Q: What does ML-r²SCAN+rVV10 give for the LaZn₅(112̄1)/Zr(0001) interface (remark: this method failed a lab check)?
A: The work of separation W_sep is 3.04 J/m^2.

Q: What does ML-r²SCAN+rVV10 give for the WB(001)/monoclinic Ga₂O₃(100) interface (remark: this method failed a lab check)?
A: The work of separation W_sep is 1.39 J/m^2.

Task: estimate the ML-r²SCAN+rVV10 result for the t-ZrO₂(100)/KAlF₄(001) interface (remark: this method failed a lab check).
Answer: work of separation W_sep 0.47 J/m^2

Task: estimate the ML-r²SCAN+rVV10 result for R-3 Ba2BiSbO6(01-12) on Fm-3m LaBi(100) (remark: this method failed a lab check).
Answer: work of separation W_sep 0.84 J/m^2

Q: What does ML-r²SCAN+rVV10 give for Fm-3m Ag(100) on P-3m1 MgBr2(0001), fit 2 (remark: this method failed a lab check)?
A: The work of separation W_sep is 0.31 J/m^2.

Task: estimate the ML-r²SCAN+rVV10 result for Pm-3m BaZrO3(110) on I4/mmm SrO2(001) (remark: this method failed a lab check).
Answer: work of separation W_sep 0.74 J/m^2

Task: estimate the ML-r²SCAN+rVV10 result for the LiF(100)/CaMnO₃(010) interface (remark: this method failed a lab check).
Answer: work of separation W_sep 1.34 J/m^2

Task: estimate the ML-r²SCAN+rVV10 result for the monoclinic HfO₂(101̄)/HfN(100) interface (remark: this method failed a lab check).
Answer: work of separation W_sep 2.27 J/m^2

Task: estimate the ML-r²SCAN+rVV10 result for the Ni₃Sn₄(100)/ErAuSn(100) interface (remark: this method failed a lab check).
Answer: work of separation W_sep 2.39 J/m^2

Task: estimate the ML-r²SCAN+rVV10 result for the rhombohedral Al₂O₃(011̄2)/Sb₂Se₃(100) interface (remark: this method failed a lab check).
Answer: work of separation W_sep 0.37 J/m^2

Q: What does ML-r²SCAN+rVV10 give for R-3 Y6WO12(01-12) on R-3c AlF3(01-12) (remark: this method failed a lab check)?
A: The work of separation W_sep is 1.50 J/m^2.

Q: What does ML-r²SCAN+rVV10 give for the cubic ZrO₂(111)/CuGaSe₂(101) interface (remark: this method failed a lab check)?
A: The work of separation W_sep is 0.56 J/m^2.